All results below come from a machine-learned surrogate that estimates what the named method would give; none is a calculation or measurement. Some random noise has been added.

The ML-predicted HSE06 complex binding energy (sum of the two neutral formation energies minus that of the neutral pair) for the Mn interstitial and a single Zn interstitial side by side in HfZrO4 is about 0.3 eV.
The entry for interstitial Fe and Ni substituting for Y on neighbouring sites in bixbyite Y2O3 records the ML-predicted HSE06 neutral-state binding energy as 2.6 eV.
Note on ZnS with a single Pd atom replacing Zn sitting right next to interstitial H: binding energy (energy released when two neutral defects form a neutral pair) with ML-predicted HSE06 is 2.46 eV.
For the pair binding energy of the 1NN complex of an interstitial Li atom with an interstitial vanadium atom in litharge-type SnO (remark: all defects neutral), ML-predicted HSE06 yields about 1.14 eV.
When the Mo_i defect adjacent to a single Bi atom replacing O in Al2O3 (C2/m) (remark: all defects neutral) is treated with ML-predicted HSE06, the pairwise binding energy is about 3.88 eV.
Our ML-predicted HSE06 estimate of the pairwise binding energy for the Bi_P substitutional defect paired with interstitial Al at nearest-neighbour distance in zinc-blende InP (remark: all defects neutral) is 0.51 eV.
Checked the ML-predicted HSE06 pairing energy (isolated neutral defects minus neutral pair, positive if bound) for a single Sc atom replacing Ga and F substituting for As side by side in InGaAs2 (P-4m2) and got 1.3 eV.
In this work, the pair binding strength (energy by which the neutral pair lies below its separate neutral constituents) for the Cl interstitial immediately neighbouring a single As atom replacing Te in zinc-blende ZnTe at the ML-predicted HSE06 level is 1.3 eV.
For a system consisting of the Ru_Zr substitutional defect and an extra Zn atom between lattice sites on neighbouring sites in ZrSiO4 (remark: all defects neutral), the ML-predicted HSE06 binding energy is about 5.6 eV.
Result for Ge at a site normally held by Zn next to Si at a site normally held by Te in zinc-blende ZnTe (remark: all defects neutral), ML-predicted HSE06 level, binding energy: 3.0 eV.
For the pair binding energy (energy of the isolated neutral defects minus that of the neutral pair) for one B atom in an interstitial position and F on the O sublattice on neighbouring sites in Hf0.5Zr0.5O2 in hafnia's polar orthorhombic form, with Hf and Zr in alternate (001) planes, the ML-predicted HSE06 value is about -0.9 eV.
The ML-predicted HSE06 value of the neutral complex binding energy for S occupying one Te site directly beside Se occupying one Te site in ZnTe (F-43m) is -0.4 eV.
The ML-predicted HSE06 data give the pair binding strength (energy by which the neutral pair lies below its separate neutral constituents) for the 1NN complex of a vacant O site with Sr occupying one N site in orthorhombic Si2N2O as about 3.0 eV.
Density functional theory with ML-predicted HSE06 puts the pair binding strength (energy by which the neutral pair lies below its separate neutral constituents) for a defect pair in bulk 2H-WSe2 with substitutional Sr on the W site next to the Ta_i defect at 2.09 eV.
The short answer is that the ML-predicted HSE06 pairwise binding energy for Ga on the Zn sublattice paired with the Ni-on-Zn substitution at nearest-neighbour distance in ZnS (F-43m) (remark: all defects neutral) is 1.25 eV.
